A fitted model's guesses for real and hypothetical materials.

[ML-r²SCAN+rVV10] GaTeBr in Pnnm, No. 58: valence-band hole effective mass = 0.85 mₑ